Rough figures, taken from calculations and perturbed at random

corundum (Al2O3), nearest-neighbour configuration of one Ca atom in place of a host Al atom and the Al monovacancy
functional: approximate HSE06
remark: Ca_Al–v_Al(+2) can rearrange into a lower defect; the host may rearrange around Ca_Al–v_Al(+2); Ca_Al–v_Al(+1) can rearrange into a lower defect; a lower state of Ca_Al–v_Al(+1) may be missing; Ca_Al–v_Al can rearrange into a lower defect
depth of the +2/+1 level below the CBM: 7.58 eV